Values estimated by a neural network for materials that may not exist (not simulated directly):

Crystal	Symmetry	System	Theory	Remark	Result
CuPtAl2	P4/mmm	-	ML-r2SCAN	-	plasma frequency 7.20 eV
β-W	-	In as a dilute alloying solute	ML-r2SCAN	-	ΔH<sub>sol</sub> (elemental solute reference) 1.91 eV
Mn	Im-3m	V as a dilute alloying solute	ML-r2SCAN	-	ΔH<sub>sol</sub> (elemental solute reference) -0.35 eV
amorphous Hf71Sr29 oxynitride with 27% N	-	-	ML-r2SCAN with HSE06's shift	a learned potential made the glass; this method failed a lab check	predicted Tauc-plot optical bandgap 3.74 eV
Rb2BaThSe4	P2/m	-	ML-r2SCAN	-	isotope-pure κ<sub>ph</sub> at T = 300 K, averaged over directions (BTE, r2SCAN) 1.64 W/m-K
Ru(0001)–Pd-terminated PdCoO<sub>2</sub>(0001) interface	-	-	ML-r2SCAN+rVV10	this method failed a lab check	work of separation (WoS) 5.15 J/m2
NaCa4CuTe2Se3	P-1	-	ML-r2SCAN	-	high-frequency dielectric constant 5.84
ZnNi<sub>2</sub>ScY	Imm2	(100)-oriented surface	ML-r2SCAN	-	workfunction 3.53 eV
3C-SiC(001) covered by PtSb	-	-	ML-r2SCAN	-	interfacial energy σ 0.85 J/m2
Pa<sub>2</sub>HfSr<sub>5</sub>F<sub>22</sub>	I4<sub>1</sub>/amd	(112)-oriented surface, from the bulk band edges	ML-r2SCAN	-	ionisation energy 3.83 eV
Tl<sub>2</sub>SiO<sub>3</sub>	P-1	Tl interstitial (Tl<sub>i</sub>)	ML-r2SCAN+rVV10 with HSE06 band edges	further charges may be stable	(+1/0) thermodynamic transition level above the valence band edge 2.44 eV
Fe<sub>2</sub>AuY	P4/nmm	neutral Fe-site vacancy (V<sub>Fe</sub>), μ_Fe at the Fe-rich limit	ML-r2SCAN	-	energy of formation 0.93 eV
In<sub>2</sub>AsP(110) covered by YPt<sub>3</sub>	-	-	ML-r2SCAN	-	interfacial energy σ 0.16 J/m2
GaAlW	F-43m	(100)-oriented surface	ML-r2SCAN	-	surface energy γ 1.61 J/m2
Ti	P63/mmc	dilute Sn solute	ML-r2SCAN	-	ΔH<sub>sol</sub> (elemental solute reference) -1.10 eV
GdZrO4	Pbam	-	ML-HSE06	-	predicted energy gap 4.84 eV